Calculated results with some random noise added

Calculations on Ga on Cd's site next to interstitial H in zinc-blende CdTe [F-43m] with approximate DFT-HSE06 yield an association energy for (Ga_Cd–Hᵢ)²⁺ formed from Ga_Cd¹⁺ + Hᵢ¹⁺ (isolated defects minus complex) of -0.4 eV. With approximate DFT-HSE06, we obtain for a Ti–Zn defect pair (Ti_Al–Zn_Al) in w-AlN an association energy for E_F at the VBM (isolated defects minus complex) of -0.41 eV. With approximate DFT-HSE06, we obtain for a vacancy–vacancy defect pair (V_Mo–V_S) in 2H-MoS₂ (remark: a lower state of v_Mo–v_S(-1) may be missing) an association energy for (V_Mo–V_S)¹⁻ formed from V_Mo¹⁻ + V_S⁰ (isolated defects minus complex) of 1.7 eV. With approximate DFT-HSE06, we obtain for Ge on Ga's site next to a vacancy of O in beta-Ga2O3 [C2/m] (remark: Ge_Ga–v_O(+3) has rearranged away from the named sites) an association energy for (Ge_Ga–V_O)³⁺ formed from Ge_Ga¹⁺ + V_O²⁺ (isolated defects minus complex) of -0.11 eV. With approximate DFT-HSE06, we obtain for a Zr–vacancy defect pair (Zr_La–V_O) in A-type La₂O₃ an association energy for (Zr_La–V_O)²⁺ formed from Zr_La¹⁺ + V_O¹⁺ (isolated defects minus complex) of -0.14 eV. With approximate DFT-HSE06, we obtain for Ca on Al's site next to a vacancy of Al in alpha-Al2O3 [R-3c] (remark: Ca_Al–v_Al(0) can rearrange into a lower defect; Ca_Al–v_Al can rearrange into a lower defect; the host may rearrange around v_Al(+1); v_Al can rearrange into a lower defect) an association energy for (Ca_Al–V_Al)⁰ formed from Ca_Al¹⁻ + V_Al¹⁺ (isolated defects minus complex) of 1.84 eV. Calculations on a Sc–Ti defect pair (Sc_Hf–Ti_Hf) in monoclinic HfO₂ with approximate DFT-HSE06 (remark: the host may rearrange around Sc_Hf(+1)) yield an association energy for Fermi level at the host's own trapped hole's level (isolated defects minus complex) of -0.11 eV. Calculations on a Ti–vacancy defect pair (Ti_Hf–V_Hf) in HfSiO₄ [I4₁/amd] with approximate DFT-HSE06 (remark: Ti_Hf–v_Hf(-5) may not be converged; v_Hf(-4) may not be converged) yield an association energy for (Ti_Hf–V_Hf)⁵⁻ formed from Ti_Hf¹⁻ + V_Hf⁴⁻ (isolated defects minus complex) of -1.41 eV. With approximate DFT-HSE06, we obtain for Si on Y's site next to a vacancy of Y in cubic Y2O3 [Ia-3] (remark: Si_Y–v_Y(+2) can rearrange into a lower defect; the host may rearrange around Si_Y–v_Y(+2); a lower state of Si_Y–v_Y(+2) may be missing; the host may rearrange around v_Y(+1)) an association energy for (Si_Y–V_Y)²⁺ formed from Si_Y¹⁺ + V_Y¹⁺ (isolated defects minus complex) of 0.58 eV. With approximate DFT-HSE06, we obtain for a N–Se defect pair (N_Si–Se_Si) in diamond cubic Si [Fd3̄m] an association energy for neutral defects (isolated defects minus complex) of 2.37 eV. Calculations on a C–F defect pair (C_O–Fᵢ) in monoclinic ZrO₂ with approximate DFT-HSE06 (remark: C_O–F_i(+4) can rearrange into a lower defect; C_O–F_i can rearrange into a lower defect; F_i can rearrange into a lower defect) yield an association energy for (C_O–Fᵢ)⁴⁺ formed from C_O⁵⁺ + Fᵢ¹⁻ (isolated defects minus complex) of 2.58 eV. With approximate DFT-HSE06, we obtain for a P–Sc defect pair (P_C–Sc_Si) in 4H-SiC an association energy for neutral defects (isolated defects minus complex) of 3.43 eV. With approximate DFT-HSE06, we obtain for Fe on Ga's site next to O on N's site in wurtzite GaN [P63mc] an association energy for E_F at midgap (isolated defects minus complex) of -0.44 eV. With approximate DFT-HSE06, we obtain for Sc on Hf's site next to interstitial H in HfZrO4 [Pc] (an ordered alloy) an association energy for (Sc_Hf–Hᵢ)¹⁺ formed from Sc_Hf⁰ + Hᵢ¹⁺ (isolated defects minus complex) of 0.59 eV. Calculations on an Al–H defect pair (Al_Si–Hᵢ) in β-Si₃N₄ [P6₃/m] with approximate DFT-HSE06 yield an association energy for (Al_Si–Hᵢ)²⁻ formed from Al_Si¹⁻ + Hᵢ¹⁻ (isolated defects minus complex) of -0.18 eV. Calculations on Na on Zn's site next to a vacancy of O in wurtzite ZnO [P63mc] with approximate DFT-HSE06 (remark: a level of Na_Zn may be missing) yield an association energy for (Na_Zn–V_O)¹⁺ formed from Na_Zn¹⁻ + V_O²⁺ (isolated defects minus complex) of 1.36 eV. With approximate DFT-HSE06, we obtain for a Si–Si defect pair (Si_Ga–Si_Ga) in CuAu-I ordered In₀.₅Ga₀.₅As (ordered mixed crystal) (remark: Si_Ga–Si_Ga(+2) can rearrange into a lower defect) an association energy for (Si_Ga–Si_Ga)²⁺ formed from Si_Ga¹⁺ + Si_Ga¹⁺ (isolated defects minus complex) of 0.13 eV. Calculations on a Sb–H defect pair (Sb_Sn–Hᵢ) in rutile SnO₂ with approximate DFT-HSE06 yield an association energy for E_F at the CBM (isolated defects minus complex) of -0.38 eV. Calculations on Be on B's site next to Si on B's site in BN [F-43m] with approximate DFT-HSE06 yield an association energy for neutral defects (isolated defects minus complex) of 6.62 eV. With approximate DFT-HSE06, we obtain for an Al–Hf defect pair (Al_Ge–Hf_Ge) in alpha-quartz GeO₂ an association energy for (Al_Ge–Hf_Ge)⁰ formed from Al_Ge⁰ + Hf_Ge⁰ (isolated defects minus complex) of 0.08 eV. With approximate DFT-HSE06, we obtain for a N–Si defect pair (N_As–Si_Ga) in zinc-blende GaAs [F4̄3m] an association energy for (N_As–Si_Ga)¹⁻ formed from N_As⁰ + Si_Ga¹⁺ + 2 e⁻ (isolated defects minus complex) of 0.2 eV. Calculations on a Mg–N defect pair (Mg_Al–N_O) in rhombohedral AlLaO₃ [R3̄c] with approximate DFT-HSE06 yield an association energy for (Mg_Al–N_O)²⁻ formed from Mg_Al¹⁻ + N_O¹⁻ (isolated defects minus complex) of -0.56 eV. Calculations on a F–H defect pair (F_O–Hᵢ) in alpha-quartz SiO₂ [P3₂21] with approximate DFT-HSE06 yield an association energy for E_F at the VBM (isolated defects minus complex) of -0.53 eV. Calculations on Hf on In's site next to Zr on In's site in bixbyite In2O3 [Ia-3] with approximate DFT-HSE06 yield an association energy for neutral defects (isolated defects minus complex) of -0.92 eV. With approximate DFT-HSE06, we obtain for a B–Na defect pair (B_Mg–Na_Mg) in rock-salt MgO an association energy for (B_Mg–Na_Mg)¹⁺ formed from B_Mg¹⁺ + Na_Mg⁰ (isolated defects minus complex) of 0.85 eV.